Formula; Space group; Method; Remark; Result
monoclinic La12AuTa3O28; P2; ML-r²SCANh; -; ΔHf -3.40 eV atom⁻¹
amorphous Cr20Ge17Te63; -; ML-r2SCAN meta-GGA; a learned potential made the glass; static k value 22.9